# A fitted model's guesses for known or invented materials

formula & symmetry & system & method & remark & result \\
\hline
Sc3MgO & Pmmm & - & ML-r²SCAN & - & estimated band gap 0.00 eV \\
(113) Zr$_2$Ga surface & Fddd, no. 70 & - & ML-r²SCAN & - & surface energy 1.87 J/m² \\
RhAu$_3$ & Pm$\bar{3}$m, no. 221 & - & ML-r²SCAN & - & estimated band gap 0.00 eV \\
A15 tungsten & - & As as a dilute alloying solute & ML-r²SCAN & - & heat of solution from its element 1.48 eV \\
Cr2MnC & Cmcm & (151) surface & ML-r²SCAN & - & work function 4.22 eV \\
K3VInSbO8 & P-1 & interstitial In, in the growth that favours it most & ML-r2SCAN with HSE06 band edges & further charges may be stable & formation energy with Fermi level in mid gap 2.19 eV \\
(010) Fe$_3$Ga$_2$Al$_6$ surface & P$\bar{1}$, no. 2 & - & ML-r²SCAN & - & surface energy 1.43 J/m² \\
monolayer GaTe on RuAl(110) & - & - & ML-r2SCAN+rVV10 & - & unrelaxed work of separation 1.36 J/m² \\
Ca$_4$CdO$_5$ & I4/m, no. 87 & - & ML-r²SCAN & - & bulk modulus 123 GPa \\
Na$_2$LiCoF$_6$ & Immm, no. 71 & - & ML-r2SCAN+U & - & hole mass 12.6 m_e \\
Hg$_x$Zn$_{1-x}$Se (x = 0.5)/In$_x$Ga$_{1-x}$As (x = 0.0625) on In$_{0.1875}$Ga$_{0.8125}$As(001) & - & - & ML-HSE06 with spin–orbit coupling & this method failed a lab check & hole barrier from the first layer into the second -0.38 eV \\
Cu$_2$Te$_3$MoH$_4$O$_{12}$ & C2/m, no. 12 & - & ML-r²SCAN & - & hole mass 9.6 m_e \\
(110) Sc$_2$ZrSe surface & Cmmm, no. 65 & - & ML-r²SCAN & - & work function 3.31 eV \\
Sr$_3$TiNi$_7$Ge$_3$P$_3$ & I4mm, no. 107 & - & ML-r²SCAN & - & estimated band gap 0.00 eV \\
Ta4W5Mn & P4/mmm & - & ML-r²SCAN & - & estimated band gap 0.00 eV \\
ScZrSn & P4/nmm, no. 129 & - & ML-r2SCAN+rVV10 & - & estimated band gap 0.00 eV \\